About these data: all values are estimated by a machine-learned model of the named method and are neither calculated nor measured. Some random noise has been added.

Checked the surrogate HSE06 binding energy (drop in energy from two distant neutral defects to one neutral pair) for a pair of adjacent defects in silicon comprising the B-on-Si substitution and one Zr atom in an interstitial position and got 1.94 eV.
Surrogate HSE06 | the nearest-neighbour pair of B at a site normally held by Si and one Bi atom in place of a host Si atom in SiGe (F-43m) | defect-pair binding energy (all species neutral, positive for attraction) | 1.47 eV
With exchange and correlation described by surrogate HSE06, the interstitial-to-cluster binding energy for interstitial Ag attached to a vacancy with three In on neighbouring lattice sites in silicon (remark: all defects neutral) is 2.0 eV.
The surrogate HSE06 value of the binding energy (drop in energy from two distant neutral defects to one neutral pair) for an interstitial Al atom adjacent to Br on the Si sublattice in SiGe, ordered as zinc blende (the real alloy is random) is 3.1 eV.
For the capture energy (drop in energy on adding one neutral interstitial to the neutral cluster) for the defect in Ge (Fd-3m) made by adding one C atom in an interstitial position to the dopant-decorated vacancy Mg3V, the surrogate HSE06 value is about 3.6 eV.
When one C atom in place of a host Si atom and interstitial B side by side in SiGe (F-43m) is treated with surrogate HSE06, the pair binding energy (energy of the isolated neutral defects minus that of the neutral pair) is 2.7 eV.
The surrogate HSE06 result for the pairing energy (isolated neutral defects minus neutral pair, positive if bound) of substitutional Ag next to Ag on a host lattice site in Ge is 0.5 eV.
The table lists the surrogate HSE06 pair binding strength (energy by which the neutral pair lies below its separate neutral constituents) for substitutional Pd on the Si site and one Ni atom in an interstitial position in adjacent positions in the silicon lattice as 1.6 eV.
Modelling the complex formed when interstitial F joins a dopant-vacancy complex of composition Sn3V in Ge (remark: all defects neutral) with surrogate HSE06, one finds that the stepwise interstitial binding energy is 2.1 eV.
System: B at an interstitial site trapped by a complex of one vacancy and one S on adjoining lattice sites in Si (remark: all defects neutral); functional: surrogate HSE06; incremental interstitial binding energy: 6.0 eV.
Surrogate HSE06 puts the sequential binding energy (energy with which the preformed neutral cluster holds one further neutral interstitial) for a single W interstitial bound to a vacant site bordered by two Bi in substitutional positions in Si (Fd-3m) at 2.3 eV.
